Approximate values from a learned model for known or invented materials (not simulated directly):

Ge12Si5Te83 glass
functional: ML-r2SCAN+D3
remark: a learned potential made the glass
formation energy per atom (ΔEf): 0.1 eV atom⁻¹

trigonal NaZr2Ge2Ru2 (P-3m1)
functional: ML-hybrid DFT (HSE06)
predicted energy gap: 0.0 eV